All values below are estimates from a machine-learned model of what the named method would give, not calculations or measurements. Some random noise has been added.

The value we adopt for the estimated HSE06 E_bind (neutral defects, positive if bound) of Sc on In's site next to interstitial Fe in zinc-blende InP (F-43m) is 0.9 eV.
Going by estimated HSE06, the binding energy of the complex (neutral defects, energy cost of separating the pair) for the complex formed by interstitial Ni and interstitial Ti (Ni_i–Ti_i) in sinoite (Si2N2O) should be about 1.8 eV.
Next is a defect pair of a C interstitial defect and a substitutional O impurity at the As site (C_i–O_As) in CuAu-type In0.5Ga0.5As (ordered alloy structure), where estimated HSE06 puts the binding energy Eb (energy cost of separating the pair) for neutral defects at 2.06 eV.
The estimated HSE06 functional places the pair binding strength (energy by which the neutral pair lies below its separate neutral constituents) for bromine substituting for S immediately neighbouring substitutional strontium on the W site in ML WS2 at 2.71 eV.
For reference, the estimated HSE06 binding energy (positive if they attract) (between neutral defects) for a pair made of a chlorine interstitial defect and bismuth at the sulfur position (Clᵢ–Bi_{S}) in 2H-tungsten disulfide (P6₃/mmc) is 0.5 eV.
Using estimated HSE06, we find that the binding energy E_b (neutral pair from neutral constituents, energy released on pairing) for the complex formed by Cd on the B site and a Pd interstitial in h-boron nitride (P6_3/mmc) is 4.5 eV.
Estimated HSE06 | the S(N)–Co(i) complex in boron nitride (F-43m) | binding energy E_b (> 0 is attractive) for neutral defects | about 1.4 eV
The binding energy of the complex (neutral pair from neutral constituents, isolated defects minus complex) that estimated HSE06 assigns to a defect pair of C substituting for O and P substituting for Ti in antiferrodistortive strontium titanium oxide is 3.4 eV.
If estimated HSE06 is used for a F–Ti defect pair (FSe–TiZn) in zincblende ZnSe (F-43m, cubic), the resulting binding energy of the complex (positive = bound) for neutral pair from neutral constituents is about 1.36 eV.
If you need the binding energy (> 0 is attractive) for neutral defects for Ta replacing Al complexed with N replacing O (Ta(Al)–N(O)) in theta-Al2O3, estimated HSE06 gives 4.80 eV.
With the estimated HSE06 functional, the pairing energy for neutral defects (positive = bound) for the complex formed by the niobium interstitial and substitutional phosphorus on the oxygen site in anatase titanium dioxide (I4<sub>1</sub>/amd, #141) works out to 2.94 eV.
Going by estimated HSE06, the E_bind (neutral defects, positive = bound) for a vacancy of P next to Ta on In's site in zinc-blende InP (F-43m) should be 0.60 eV.
Applied to a boron–carbon defect pair (B(i)–C(i)) in B3 aluminium arsenide, estimated HSE06 gives the pairing energy (positive means attraction) for neutral defects as about 4.0 eV.
For the complex binding energy for neutral pair from neutral constituents (isolated defects minus complex) of a complex of a substitutional Be impurity at the Ga site and a substitutional O impurity at the As site (Be_Ga–O_As) in CuAu-type In0.5Ga0.5As (long-range-ordered alloy), estimated HSE06 yields 0.9 eV.
Within estimated HSE06, the E_bind for neutral pair from neutral constituents (positive means attraction) for a pair made of hafnium in an interstitial position and a nitrogen dopant on an oxygen site (Hfᵢ–N_O) in B4 zinc(II) oxide comes to 3.4 eV.
As for the (Hᵢ–Mn_Ga) defect complex in beta-Ga₂O₃ (C2/m), the binding energy (positive if they attract) (between neutral defects) with estimated HSE06 comes out at about 0.7 eV.
Question: For the Clᵢ–Se_O complex in hafnon (hafnium orthosilicate), what is the binding energy (positive if they attract) (between neutral defects) in estimated HSE06? Answer: 1.2 eV.
Entry for the Mg(Zr)–Ca(Zr) complex in ordered Hf0.5Zr0.5O2 (Pc, monoclinic, modeled as an ordered alloy): estimated HSE06 association energy (neutral defects, positive = bound) = -0.5 eV.
